Estimated by a model fitted to DFT

| crystal | space group | system | functional | remark | result |
|---|---|---|---|---|---|
| GaN | - | (Y_Ga + Sb_Ga) complex | estimated HSE06 hybrid DFT | shallow levels aren't counted | E(2+/1+) - E_VBM 3.19 eV |
| bixbyite In2O3 | Ia-3 | Be on In's site next to interstitial O | ML-predicted HSE06 hybrid DFT | shallow levels aren't counted | E(0/1-) - E_VBM 1.77 eV |